Estimates, from a fitted model

Mn5NiPd4; ML-estimated Young modulus; 168 gigapascals